# Machine-learning estimates for known or invented materials (not calculations)

Within ML-r2SCAN+rVV10 with HSE06 band edges, Sn(100)/1L-arsenene (remark: this method failed a lab check) is found to have an n-type barrier height of 0.70 eV.
Mo3Ag2NiCu4F21 (C2/c) was studied in ML-r2SCAN+U, where its formation energy equals -2.13 eV atom⁻¹.
KGaO2 (P-1) was studied in ML-DFT-r2SCAN, where its shear elastic modulus equals 25.1 GPa.
SiO2–La2O3–TiO2 glass (70.9 mol% SiO2, 14.3 mol% La2O3, 14.9 mol% TiO2) was studied in ML-DFT-r2SCAN (remark: a learned potential made the glass), where its energy of formation equals -3.16 eV atom⁻¹.